(3 1 1) Sc$_2$ZnO$_4$ spinel surface, from the bulk band edges; ML-DFT-r2SCAN; CBM depth below vacuum 1.82 eV
lutetium tungsten oxide (Lu$_6$WO$_{12}$) in R$\bar{3}$, rhombohedral, (10$\bar{1}$1) slab, from the bulk band edges; ML-DFT-HSE06; CBM depth below vacuum 2.82 eV
strontium indium arsenide (Sr$_3$In$_2$As$_4$) in Pnnm, orthorhombic, (0 1 0) slab, from the bulk band edges; ML-r2SCAN+rVV10; CBM depth below vacuum 2.28 eV
(0 1 1) AgY$_9$BaSe$_{10}$S$_5$ surface in Cmcm, orthorhombic, from the bulk band edges; ML-DFT-HSE06; CBM depth below vacuum 3.91 eV